{"formula": "amorphous Hf75Pd25 oxide", "xc": "ML-DFT-r2SCAN", "remark": "a learned potential made the glass", "static dielectric constant": 18.7}
{"formula": "amorphous 62.2ZnO-26.7SiO2-11.1Ga2O3 (mol%)", "xc": "ML-DFT-r2SCAN", "remark": "a learned potential made the glass", "static dielectric constant": 9.8}
{"formula": "amorphous 57PbO-20SnO2-14GeO2-9WO3 (mol%)", "xc": "ML-DFT-r2SCAN", "remark": "a learned potential made the glass", "static dielectric constant": 17.9}
{"formula": "a-Mg14As70Te16", "xc": "ML-DFT-r2SCAN", "remark": "a learned potential made the glass", "static dielectric constant": 18.0}
{"formula": "amorphous Si63Hf37 oxynitride with 18% N", "xc": "ML-DFT-r2SCAN", "remark": "a learned potential made the glass", "static dielectric constant": 8.9}
{"formula": "a-Ta0.54Hf0.46O1.915N0.237", "xc": "ML-DFT-r2SCAN", "remark": "a learned potential made the glass", "static dielectric constant": 20.5}
{"formula": "amorphous Si54Ta31Ti15 oxide", "xc": "ML-DFT-r2SCAN", "remark": "a learned potential made the glass", "static dielectric constant": 8.4}
{"formula": "amorphous Zr67H25C8 at 2.200 g/cm³", "xc": "ML-DFT-r2SCAN", "remark": "a learned potential made the glass", "static dielectric constant": 16.7}
{"formula": "a-Si50As16S34", "xc": "ML-DFT-r2SCAN", "remark": "a learned potential made the glass", "static dielectric constant": 8.8}
{"formula": "amorphous Zn58Sn29Ga13 oxide", "xc": "ML-DFT-r2SCAN", "remark": "a learned potential made the glass", "static dielectric constant": 13.9}
{"formula": "a-C60Si23Mo17 (ρ = 2.339 g/cm³)", "xc": "ML-DFT-r2SCAN", "remark": "a learned potential made the glass", "static dielectric constant": 15.8}
{"formula": "amorphous 47.6GeO2-22Ta2O5-30.5ZnO (mol%)", "xc": "ML-DFT-r2SCAN", "remark": "a learned potential made the glass", "static dielectric constant": 12.2}
{"formula": "a-N35Y46Hf19 (ρ = 2.818 g/cm³)", "xc": "ML-DFT-r2SCAN", "remark": "a learned potential made the glass", "static dielectric constant": 16.7}
{"formula": "amorphous 40.5B2O3-30.6Al2O3-19.8SiO2-9P2O5 (mol%)", "xc": "ML-DFT-r2SCAN", "remark": "a learned potential made the glass", "static dielectric constant": 4.59}
{"formula": "amorphous 38.5Ta2O5-28.1BaO-23.7GeO2-9.6La2O3 (mol%)", "xc": "ML-DFT-r2SCAN", "remark": "a learned potential made the glass", "static dielectric constant": 15.8}
{"formula": "amorphous Al52La32Ba16 oxynitride with 22% N", "xc": "ML-DFT-r2SCAN", "remark": "a learned potential made the glass", "static dielectric constant": 16.0}